Surrogate-model predictions for known or invented materials (not calculations).

ML-r²SCAN+rVV10 run on germanium-silicon-tellurium glass (31 at.% Ge, 26 at.% Si and 43 at.% Te) (remark: a learned potential made the glass) finished: Young's modulus of elasticity = 35 GPa